Output of a DFT surrogate for materials that may not exist

compound & symmetry & method & shear modulus [GPa] \\
\hline
Mn4CeSiB18 & Pbam & ML-DFT (r2SCAN) & 216 \\